Estimates for ideal, clean interfaces

orthorhombic YGe$_3$(010) on a monoclinic MoO$_2$(010) substrate was studied in ML-r²SCAN+rVV10, where its work of separation equals 2.36 J/m². Within ML-r²SCAN+rVV10, tetragonal Mn$_2$Au(110) on an orthorhombic Si$_2$CN$_4$(100) substrate (remark: this method failed a lab check: work of separation) is found to have a work of separation of 1.47 J/m². CdI2-type PdTe$_2$(0001) on an orthorhombic Ag$_3$Sn(100) substrate was studied in ML-r²SCAN+rVV10, where its work of separation equals 1.01 J/m². monoclinic MoTe$_2$(001) on an orthorhombic ScGe(111) substrate was studied in ML-r²SCAN+rVV10, where its work of separation equals 0.71 J/m². tetragonal ZnGa$_2$S$_4$(100) on a rhombohedral ZnSnF$_6$(01$\bar{1}$2) substrate was studied in ML-r²SCAN+rVV10, where its work of separation equals 0.31 J/m². Within ML-r²SCAN+rVV10, orthorhombic TiSi(210) on a hexagonal WC(11$\bar{2}$0) substrate is found to have a work of separation of 4.03 J/m². cubic Mo$_3$Si(100) on an orthorhombic Zr$_3$AlN(021) substrate was studied in ML-r²SCAN+rVV10, where its work of separation equals 4.01 J/m². Y(0001) on TiSi(210) (FeB structure) was studied in ML-r²SCAN+rVV10 (remark: this method has passed no lab check, and failed one on pairs that react), where its work of separation equals 2.55 J/m². Within ML-r²SCAN+rVV10, P-Ti$_3$AlC(100) on a face-centered cubic Al(100) substrate is found to have a work of separation of 2.6 J/m². orthorhombic ZrGe$_2$(001) on a bct In(110) substrate was studied in ML-r²SCAN+rVV10, where its work of separation equals 1.3 J/m². Within ML-r²SCAN+rVV10, F-43m ScNiBi(110) on Fmmm Rb2P3(111) is found to have a work of separation of 1.14 J/m². pyrite CuS$_2$(100) on a cubic Pd$_{13}$Te$_3$(100) substrate was studied in ML-r²SCAN+rVV10, where its work of separation equals 1.61 J/m².